Predictions of a model fitted to DFT for real and hypothetical materials (not first-principles results).

[ML-r²SCAN+rVV10] melt-quenched amorphous silicon boron zirconium oxide (Si₀.₆₆B₀.₃Zr₀.₀₄O₁.₈₅) (remark: a learned potential made the glass): formation energy = -2.88 eV/atom
[ML-DFT-r2SCAN] melt-quenched amorphous Bi₄₁.₄Al₃.₁O₃₂.₇N₂₂.₇ (remark: a learned potential made the glass): static dielectric constant = 26.9
[ML-DFT-r2SCAN] melt-quenched amorphous aluminum titanium niobium oxide (Al₀.₄₆Ti₀.₃Nb₀.₂₄O₁.₈₉) (remark: a learned potential made the glass): static dielectric constant = 17.2
[ML-r²SCAN+rVV10 with HSE06 band edges] Mg3CdTe4 (space group P-43m), Nd on Cd's site, in the growth that favours it most (remark: further charges may be stable): formation energy with Fermi level in mid gap = 1.27 eV
[ML-r²SCAN+rVV10] Ag₂AlAsTe₄ (space group I4̄): formation energy = -0.11 eV/atom
[ML-r²SCAN+rVV10] Be (0001) deposited on TiAl-terminated Ti₃AlC (001) (remark: this method failed a lab check): work of separation = 2.96 J/m²
[ML-DFT-r2SCAN] La₆PtSi (space group Pm3̄), (321)-oriented surface: surface energy = 0.83 J/m2
[ML-r²SCAN+rVV10 with HSE06 band edges] P-3m1 HfS2(0001) on Fm-3m LaN(100): valence offset (film less substrate) = -1.08 eV